Within ML-r2SCAN+rVV10, the (102) CuAsO$_3$ surface in Pmma, orthorhombic is found to have a surface energy of 0.26 J m-2.

Within ML-r2SCAN meta-GGA, the (113) surface of YCu6Ge2 in P4/mmm is found to have a surface energy of 1.33 J m-2.

The (30-1) surface of Bi3ScS6 in P21/m was studied in ML-r2SCAN+rVV10, where its surface energy equals 0.44 J m-2.

Within ML-r2SCAN meta-GGA, a (010) slab of Sr$_3$Pt$_2$Bi$_3$ intermetallic in Cmcm, orthorhombic is found to have a surface energy of 0.47 J m-2.

Within ML-r2SCAN meta-GGA, a (0001) slab of Li$_2$BaZn$_2$Si$_2$ (lithium barium zinc silicide) in R$\bar{3}$m, rhombohedral is found to have a surface energy of 0.77 J m-2.

Within ML-r2SCAN+rVV10, the (012) BeSnAsP surface in I2$_1$2$_1$2$_1$, orthorhombic is found to have a surface energy of 1.08 J m-2.

Within ML-r2SCAN meta-GGA, the (0001) Zr$_2$AsTe surface in P6$_3$/mmc, hexagonal is found to have a surface energy of 0.99 J m-2.

A (10$\bar{1}$0) slab of NbAl$_2$Pt intermetallic in P6$_3$/mmc, hexagonal was studied in ML-r2SCAN meta-GGA, where its surface energy equals 1.80 J m-2.

Within ML-r2SCAN meta-GGA, a (001) slab of FeRhIr$_4$ intermetallic in Pmmm, orthorhombic is found to have a surface energy of 2.65 J m-2.

Within ML-r2SCAN meta-GGA, the (100) lutetium(III) nitride surface in Fm$\bar{3}$m, cubic is found to have a surface energy of 1.28 J m-2.

The (101) surface of Mn3Ba5 in I4/mmm was studied in ML-r2SCAN meta-GGA, where its surface energy equals 0.37 J m-2.

Within ML-r2SCAN meta-GGA, the (0001) face of InScF₆ in R3̄, rhombohedral is found to have a surface energy of 0.87 J m-2.

Within ML-r2SCAN meta-GGA, a (11$\bar{2}$6) slab of Dy$_3$Rh$_7$C$_2$ (dysprosium rhodium carbide) in R$\bar{3}$m, rhombohedral is found to have a surface energy of 1.92 J m-2.

A (100) slab of BiNb$_4$Se$_8$ (bismuth niobium selenide) in Imm2, orthorhombic was studied in ML-DFT (PBEsol), where its surface energy equals 0.35 J m-2.

A (001) slab of Fe$_3$Ni$_3$Pd$_2$ intermetallic in Pmmm, orthorhombic was studied in ML-r2SCAN meta-GGA, where its surface energy equals 2.15 J m-2.

Within ML-DFT (PBEsol), the (20$\bar{3}$) Be$_2$B$_2$O$_5$ surface in C2/c, monoclinic is found to have a surface energy of 0.90 J m-2.

Within ML-r2SCAN meta-GGA, a (010) slab of LaMg$_2$Sc$_3$S$_8$ (lanthanum magnesium scandium sulfide) in C2/c, monoclinic is found to have a surface energy of 0.62 J m-2.

Within ML-r2SCAN+U, a (21$\bar{3}$0) slab of LaCo$_2$AlO$_5$ (lanthanum cobalt aluminum oxide) in P3, trigonal is found to have a surface energy of 1.18 J m-2.

Within ML-r2SCAN meta-GGA, the (103) BaCu$_2$BS$_4$ surface in I$\bar{4}$2m, tetragonal is found to have a surface energy of 0.35 J m-2.

A (011) slab of Y$_3$InS (yttrium indium sulfide) in Pnma, orthorhombic was studied in ML-r2SCAN+rVV10, where its surface energy equals 1.21 J m-2.

A (111) slab of Cu$_2$Pt$_3$ intermetallic in P4/m, tetragonal was studied in ML-r2SCAN meta-GGA, where its surface energy equals 1.83 J m-2.

A (100) slab of HfBa$_7$ intermetallic in Fm$\bar{3}$m, cubic was studied in ML-r2SCAN meta-GGA, where its surface energy equals 0.33 J m-2.

The (110) surface of CuAt in F-43m was studied in ML-r2SCAN+rVV10, where its surface energy equals 0.21 J m-2.

Within ML-r2SCAN+rVV10, the (100) ordered Cd$_3$Ag$_4$Sn$_2$Te$_{4.5}$Se$_{4.5}$ surface in P$\bar{1}$, triclinic is found to have a surface energy of 0.37 J m-2.